Crystal; Theory; Unrelaxed work of separation [J/m²]
monolayer PdS2 on Sn(101); ML-r2SCAN+rVV10; 0.43
1L SnS supported on TaN (100); ML-r2SCAN+rVV10; 2.64
1L Bi2Se3 supported on Sb (01-12); ML-r2SCAN+rVV10; 0.34
monolayer α-In2Se3 (octahedral In down) on Sn(100); ML-r2SCAN+rVV10; 0.46
1L Bi2Te3 supported on ZrTe2; ML-r2SCAN+rVV10; 0.25
1L PdSe2 supported on NbS2; ML-r2SCAN+rVV10; 0.33
monolayer SnSe on NiSi2(111); ML-r2SCAN+rVV10; 0.98
1L ZrNCl supported on TaN (110); ML-r2SCAN+rVV10; 1.57
monolayer ZrS3 on Bi(01-12); ML-r2SCAN+rVV10; 0.33
1L PtSe2 supported on Re (10-10); ML-r2SCAN+rVV10; 3.55
1L GeSe supported on ZrC (100); ML-r2SCAN+rVV10; 1.03
monolayer BiOI on WSi2(110); ML-r2SCAN+rVV10; 0.60
monolayer Sb2Te3 on NiTe2; ML-r2SCAN+rVV10; 0.31
1L α-In2Se3 (tetrahedral In down) supported on Ru (10-11); ML-r2SCAN+rVV10; 4.20
1L GaSe supported on TiC (100); ML-r2SCAN+rVV10; 0.40
monolayer HfSe2 on Nb(110); ML-r2SCAN+rVV10; 1.80
1L GaTe supported on TaSe2; ML-r2SCAN+rVV10; 0.26
1L MoSSe (S side down) supported on Td-WTe2; ML-r2SCAN+rVV10; 0.28
1L MoTe2 supported on TaSe2; ML-r2SCAN+rVV10; 0.34
1L PtSe2 supported on Cr (110); ML-r2SCAN+rVV10; 2.25
1L ZrSe2 supported on IrTe2; ML-r2SCAN+rVV10; 0.30
1L GaTe supported on NbS2; ML-r2SCAN+rVV10; 0.29
1L PdS2 supported on Ag (111); ML-r2SCAN+rVV10; 0.78
1L PtS2 supported on CuZn (110); ML-r2SCAN+rVV10; 0.99
1L MoSi2N4 supported on VS2; ML-r2SCAN+rVV10; 0.32
1L WSSe (S side down) supported on Y (10-10); ML-r2SCAN+rVV10; 2.60
1L WSSe (S side down) supported on Ru (10-11); ML-r2SCAN+rVV10; 1.58
1L MoSSe (S side down) supported on Ti (10-11); ML-r2SCAN+rVV10; 4.20
1L ZrSe3 supported on Sn (101); ML-r2SCAN+rVV10; 0.73
1L SnS supported on TiC (100); ML-r2SCAN+rVV10; 0.70
1L GaTe supported on Zn (0001); ML-r2SCAN+rVV10; 0.35
1L Bi2Te3 supported on TaSe2; ML-r2SCAN+rVV10; 0.27